Neural-network predictions for real and hypothetical materials

1L-BiOBr on a Pt3Sn(111) electrode by ML-r2SCAN+rVV10 with HSE06 band edges (remark: this method failed a lab check) => φBn 0.1 eV
NaMn3V3Fe6O18 (space group P1) by ML-r2SCAN+U+rVV10 => B0 155 GPa
Mg5VO6 (space group P-3m1) by ML-r2SCANh => static εr 9
CaLaCuSe2S (space group #63), (010) facet, from the bulk band edges by ML-hybrid DFT (HSE06) => E_vac − E_VBM 4.3 eV
ZnZrTa2O8 (space group P2), C on O's site, in the growth that favours it most by ML-r2SCAN with HSE06 band edges (remark: further charges may be stable) => formation energy with the Fermi level at midgap 3.1 eV
Hf4Si2Ni2RuO7 (space group Fd-3m) by ML-DFT (r2SCAN) => predicted energy gap 0.0 eV
Sr2CdSeO6 (space group #225) by ML-hybrid DFT (HSE06) => predicted energy gap 2.1 eV
USiS (space group #139) by ML-hybrid DFT (HSE06) => predicted energy gap 0.0 eV